Machine-learning estimates, not calculations

InPO4(010) with an Ag2BaSnSe4(010) overlayer | ML-r2SCAN+rVV10 | work of separation 0.46 J/m²
hexagonal BN(0001) with an YSi(111) overlayer | ML-r2SCAN+rVV10 (remark: this method failed a lab check: work of separation) | work of separation 0.32 J/m²
LaZn(100) with a MnIr(110) overlayer | ML-r2SCAN+rVV10 | work of separation 3.69 J/m²
CaNb2O6(010) with a TiAl3(112) overlayer | ML-r2SCAN+rVV10 (remark: this method failed a lab check: work of separation) | work of separation 1.55 J/m²
Cu2ZnSnS4(001) with an Ir2Si(001) overlayer | ML-r2SCAN+rVV10 (remark: this method failed a lab check: work of separation) | work of separation 1.94 J/m²
Y4C5(110) with a PtSi(011) overlayer | ML-r2SCAN+rVV10 | work of separation 2.26 J/m²
Ru(10-10) with a Mo2N(100) overlayer | ML-r2SCAN+rVV10 | work of separation 4.52 J/m²
P6/mmm TaB2(10-11) on Fm-3m PbS(100) | ML-r2SCAN+rVV10 (remark: this method failed a lab check: work of separation) | work of separation 1.25 J/m²
Ti2GaC(0001) with a Pd3Sn(111) overlayer | ML-r2SCAN+rVV10 | work of separation 4.26 J/m²
Rh(111)/wurtzite-type AlN(11−20) interface | ML-r2SCAN+rVV10 (remark: this method failed its lab check) | work of separation 2.54 J/m²
CdBr2(0001) with a NbAs(001) overlayer | ML-r2SCAN+rVV10 (remark: this method failed a lab check: work of separation) | work of separation 1.07 J/m²
TiAl(110) with an YPd3(100) overlayer | ML-r2SCAN+rVV10 | work of separation 4.85 J/m²
Cc Cu2SiS3(010) on P-3m1 Ba3MgNb2O9(11-20) | ML-r2SCAN+rVV10 | work of separation 1.09 J/m²
Ni2B(110) with a NbTe2(20-1) overlayer | ML-r2SCAN+rVV10 | work of separation 1.83 J/m²
Fm-3m LaN(100) on Ia-3 In2O3(100) | ML-r2SCAN+rVV10 | work of separation 2.05 J/m²
R-3c Zr3O(0001) on Ccce AuSn4(110) | ML-r2SCAN+rVV10 | work of separation 2.89 J/m²
V(110) with a Ti2GaC(0001) overlayer | ML-r2SCAN+rVV10 | work of separation 4.74 J/m²
Ga2AsP(100) [zincblende (110)] with a CaZrO3(010) overlayer | ML-r2SCAN+rVV10 | work of separation 1.11 J/m²
LaGaO3(110) with a LaPt2(111) overlayer | ML-r2SCAN+rVV10 (remark: this method failed a lab check: work of separation) | work of separation 2.49 J/m²
Li(110) on CaTiO3(100) (orthorhombic perovskite structure) | ML-r2SCAN+rVV10 (remark: this method failed a lab check: a work of adhesion's change between two substrates) | work of separation 1.37 J/m²
Ti(0001)/FeB-type ZrSi(210) interface | ML-r2SCAN+rVV10 (remark: this method has passed no lab check, and failed one on pairs that react) | work of separation 3.78 J/m²
W(110)/ζ-Fe2N-type W2C(111) interface | ML-r2SCAN+rVV10 (remark: this method has passed no lab check, and failed one on pairs that react) | work of separation 4.83 J/m²
LaCu2(0001) with a Ni3Sn4(20-1) overlayer | ML-r2SCAN+rVV10 | work of separation 2.52 J/m²
hexagonal C(0001) with a TiN(100) overlayer | ML-r2SCAN+rVV10 | work of separation 0.57 J/m²